# Surrogate-model predictions for materials that may not exist

[an ML model of a dielectric-dependent hybrid + spin-orbit coupling] Sr0.5Ca0.5HfO3/Ba0.5Pb0.5Sn0.25Ti0.75O3 on NdScO3(001) (remark: this method failed a lab check): conduction band offset ΔE_c (positive if lower in the first layer) = -2.56 eV
[an ML model of a dielectric-dependent hybrid + spin-orbit coupling] SrZrO3/Ba0.5Pb0.5Zr0.75Ti0.25O3 on LaAl0.75Ga0.25O3(001) (remark: this method failed a lab check): conduction band offset ΔE_c (positive if lower in the first layer) = -1.23 eV
[an ML model of a dielectric-dependent hybrid + spin-orbit coupling] β-Al1.5In0.25Ga0.25O3/β-Al0.5In0.25Ga1.25O3 heterojunction on a (001) β-Al0.5In0.5GaO3 substrate (remark: this method failed a lab check): conduction band offset ΔE_c (positive if lower in the first layer) = -0.63 eV
[an ML model of a dielectric-dependent hybrid + spin-orbit coupling] AgTaO3/Sr0.5Ca0.5Zr0.5Ti0.5O3 heterojunction on a (001) LaAl0.25Sc0.75O3 substrate (remark: this method failed a lab check): conduction band offset ΔE_c (positive if lower in the first layer) = 0.60 eV
[an ML model of a dielectric-dependent hybrid + spin-orbit coupling] β-Al0.5In0.25Ga1.25O3/β-AlIn0.5Ga0.5O3 on β-Al0.25In0.25Ga1.5O3(010) (remark: this method failed a lab check): conduction band offset ΔE_c (positive if lower in the first layer) = -0.16 eV
[an ML model of a dielectric-dependent hybrid + spin-orbit coupling] Sr0.5Pb0.5HfO3/LaLuO3 on LaYO3(001) (remark: this method failed a lab check): conduction band offset ΔE_c (positive if lower in the first layer) = 2.12 eV
[an ML model of a dielectric-dependent hybrid + spin-orbit coupling] La0.5Bi0.5ScO3/NaSbO3 heterojunction on a (001) BaTi0.25Ge0.75O3 substrate (remark: this method failed a lab check): conduction band offset ΔE_c (positive if lower in the first layer) = -2.24 eV
[an ML model of a dielectric-dependent hybrid + spin-orbit coupling] K0.5Ag0.5NbO3/KTa0.5Sb0.5O3 heterojunction on a (001) BiScO3 substrate (remark: this method failed a lab check): conduction band offset ΔE_c (positive if lower in the first layer) = 1.34 eV